Surrogate-model predictions

1. monoclinic HfO2, oxygen interstitial beside a manganese interstitial: ML-estimated HSE06 binding energy (positive if they attract) (Mn_i(+4) + O_i(0) → Mn_i–O_i(+4)) 0.34 eV
2. Al2O3, Te_O bound to a nearest-neighbour O vacancy with charge 0, θ-phase: ML-predicted HSE06 migration barrier 4.46 eV